Estimated by a model fitted to DFT

| crystal | symmetry | case | functional | remark | result |
|---|---|---|---|---|---|
| AlN | - | substitutional S impurity at the N site next to a substitutional Sn impurity at the Al site | ML-predicted HSE06 hybrid DFT | - | association energy for S_N^+1 + Sn_Al^+1 -> (S_N–Sn_Al)^+2 (energy released on pairing) -0.8 eV |
| rhombohedral AlLaO3 | R-3c | substitutional K impurity at the La site next to a substitutional Re impurity at the Al site | surrogate HSE06 hybrid DFT | shallow levels aren't counted | donor level (+1/0) below Ec 2.75 eV |
| zinc-blende GaAs | F-43m | Hf on Ga's site next to interstitial C | ML-estimated HSE06 hybrid DFT | - | association energy for Hf_Ga^+1 + C_i^-1 + e⁻ -> (Hf_Ga–C_i)^-1 (energy released on pairing) 0.9 eV |
| HfO2 | Pca2_1 | substitutional Sn impurity at the Hf site next to an O-site vacancy | ML-estimated HSE06 hybrid DFT | - | association energy for n-type limit, EF = Ec (energy released on pairing) -0.02 eV |
| zircon-type ZrSiO4 | - | diffusion of interstitial Hf, charge state +4 | ML-predicted HSE06 hybrid DFT | - | migration barrier 1.08 eV |
| Si | - | Si self-interstitial next to the Si self-interstitial | estimated HSE06 hybrid DFT | - | association energy for Si_i^0 + Si_i^+1 -> (Si_i–Si_i)^+1 (energy released on pairing) 3.39 eV |
| β-Ga2O3 | C2/m | B on Ga's site next to N on O's site | ML-predicted HSE06 hybrid DFT | - | association energy for B_Ga^+1 + N_O^+4 + h⁺ -> (B_Ga–N_O)^+6 (energy released on pairing) 1.88 eV |
| 3C-SiC | F-43m | substitutional Be impurity at the Si site next to a substitutional O impurity at the Si site | ML-HSE06 hybrid DFT | shallow levels aren't counted | donor level (+1/0) above Ev 0.35 eV |
| CdTe | F-43m | Ta migration by the vacancy mechanism, zinc-blende, on Cd's site, paired with a vacancy of Cd, charge 0 | ML-r2SCAN meta-GGA | - | migration barrier 1.66 eV |
| MgO | Fm-3m | La on Mg's site next to interstitial H | ML-HSE06 hybrid DFT | shallow levels aren't counted | transition level (+2/0) below Ec 2.34 eV |
| rutile TiO2 | P42/mnm | Al on Ti's site next to Cl on O's site | surrogate HSE06 hybrid DFT | shallow levels aren't counted | transition level (+2/0) above Ev 0.53 eV |
| InP | - | substitutional Ca impurity at the In site next to a substitutional Zn impurity at the In site | ML-HSE06 hybrid DFT | - | association energy for Ca_In^-1 + Zn_In^-1 + 2 h⁺ -> (Ca_In–Zn_In)^0 (energy released on pairing) 0.13 eV |